According to ML-r2SCAN+rVV10, monolayer arsenene on Mo(111) has an unrelaxed work of separation W_sep of 4.41 J m-2. According to ML-r2SCAN+rVV10, 1L-SnO/aluminum (100) has an unrelaxed work of separation W_sep of 0.51 J m-2. At the ML-r2SCAN+rVV10 level, 1L-arsenene/palladium (111) shows an unrelaxed work of separation W_sep of 2.00 J m-2. At the ML-r2SCAN+rVV10 level, 1L-PbI2/zinc (0001) shows an unrelaxed work of separation W_sep of 0.26 J m-2.